Rough figures, taken from calculations and perturbed at random.

Approximate r2SCAN+rVV10 with HSE06 band edges predicts the E_c(Ga₂O₃) - E_c(AgAlSe₂) for monoclinic Ga₂O₃(100) on AgAlSe₂(101) to be -1.1 eV.
Applied to Al₀.₈₁₂₅Ga₀.₁₈₇₅As₀.₉₃₇₅P₀.₀₆₂₅/Ga₀.₂₅In₀.₇₅As, strained to In₀.₃₁₂₅Al₀.₆₈₇₅As (110), approximate HSE06 + spin-orbit coupling gives the E_c(In₀.₇₅Ga₀.₂₅As) - E_c(Al₀.₈₁₂₅Ga₀.₁₈₇₅As₀.₉₃₇₅P₀.₀₆₂₅) as about -0.93 eV.
The migration barrier height along [0 0 1] obtained with approximate DFT (r2SCAN) for Beᵢ migration in zirconia (#14, monoclinic, +2 charge state) is 0.70 eV.
For Kᵢ migration in magnesium oxide (+1 charge state) (remark: The lowest form's or the saddle's largest moves, in the smaller cell and then in HSE06, add up to over 0.8 Å, so HSE06's value is less sure), the approximate hybrid DFT (HSE06) E_mig for 3D diffusion is about 1.3 eV.
As for SnS₂(0001) on Tl₂O(0001), the E_c(SnS₂) - E_c(Tl₂O) with approximate r2SCAN+rVV10 with HSE06 band edges comes out at -0.28 eV.
For Rh in the Al matrix (T = 900 K), approximate DFT (r2SCAN) gives the lowest site segregation energy ΔE_seg as about -0.53 eV.
For the Ta_Mo-C_S associate in 2H-molybdenum disulfide, the E_b for neutral defects (positive if bound) expected from approximate hybrid DFT (HSE06) is 0.22 eV.
